Rough figures, taken from calculations and perturbed at random

{"formula": "4H-silicon carbide", "sg": "No. 186", "case": "Cl–P defect pair (Cl_C–P_Si)", "xc": "approximate hybrid DFT (HSE06)", "complex binding energy for Cl_C^- + P_Si^+ ⇌ (Cl_C–P_Si)^0 (> 0 is attractive) [eV]": 1.52}